Neural-network predictions for real and hypothetical materials.

Calculations on the (0001) surface of Al2AsS (P-3m1) (from the bulk band edges) with ML-r²SCAN+rVV10 yield a conduction band minimum below the vacuum level of 3.99 eV.